Estimates, from a fitted model

# ML-estimated enthalpy of formation from the elements [eV/atom]; ML-estimated bulk modulus [GPa]; ML-estimated volume per atom [Å³]; ML-estimated highest phonon frequency [cm-1]
GaIO: -1.47 29.5 24 747
Mg₄O: -0.90 55 17.5 344
BrF (bromine monofluoride) (space group Cmcm): -0.57 9.9 22 486
Ga₃H₄Br₉NCl: -0.85 11.6 26 1760
MoN₂ (molybdenum dinitride): -0.25 333 9.7 962
IrMo₂: -0.13 311 15.0 266
RbSbICl₇: -0.97 11.5 31 351
ZrAgN: -1.01 153 14.5 549
CuPH₃O₅: -1.55 42.8 9.6 3474
Cu₀.₉₂Co₂.₀₇S₃.₈₅Te₀.₁₅: -0.50 113 15.4 396
AsHO₂ (space group Imm2): -1.16 18.7 12.8 1991
Hf5Pb3: -0.36 103 23 175
AgSb₃C₄: 0.62 34.0 20 1169
BiB: 0.45 86 20 533
AlBrO: -2.54 36.7 18.4 847
KInCl4: -1.67 12.7 30 310
MgSi₂Cu: -0.12 88 16.0 399
ReIrO4: -1.27 291 10.8 743
MoNiIn₆Sr₂Se₁₅: -0.81 32.4 27 288
Sn₂Eu₂S₇: -1.26 53 23 354
MnLi₂Te₂: -0.89 28.1 26 305
Cs2BaCr2O8: -2.30 34.3 18.2 933
Nb₄Pr₃P₃O₂₂: -3.09 97 13.4 1149
Ni₃Yb: -0.33 141 13.8 266